Mg3Zn6GeIrPt (space group P-3m1, #164) was studied in ML-DFT-r2SCAN, where its shear elastic modulus equals 38.3 GPa.